Ga(010)/WB(112) interface by ML-r²SCAN+rVV10 (remark: this method failed a lab check) -> work of separation (WoS) 2.49 J/m^2